Estimated by a model fitted to DFT

formula & theory & remark & work of interfacial separation [J m-2] \\
\hline
MgIn$_2$S$_4$(100) covered by ErMg(100) & estimated r2SCAN+rVV10 & this method failed a lab check: work of separation & 3.46 \\